P-3m1 HfS2(0001) on P63mc CdSe(10-10)
functional: ML-r2SCAN+rVV10 with HSE06 band edges
valence band offset of HfS$_2$ with respect to CdSe: -0.8 eV

NaCl(100) (Fm$\bar{3}$m)/SnTe(100) (Fm$\bar{3}$m) stack, coincidence cell 2
functional: ML-r2SCAN+rVV10 with HSE06 band edges
valence band offset of NaCl with respect to SnTe: -3.7 eV

BaPdS$_2$(110) (Cmcm)/MoSe$_2$(0001) (P6$_3$/mmc) stack
functional: ML-r2SCAN+rVV10 with HSE06 band edges
valence band offset of BaPdS$_2$ with respect to MoSe$_2$: 0.5 eV

SnSe(111) (Cmcm)/GaAsO$_4$(0001) (P3$_1$21) stack
functional: ML-r2SCAN+rVV10 with HSE06 band edges
valence band offset of SnSe with respect to GaAsO$_4$: 4.1 eV